SrCa₃GeSi (R-3m), (0001) face by ML-RPBE → *NH adsorption energy ΔE from RPBE 0.1 eV
HfZnAl₂ (Cmcm), (130) face by an ML model of the study of adsorption in HSE06+D4 (starting from r2SCAN's structures) → ΔE_ads of H (HSE06-D4) -0.7 eV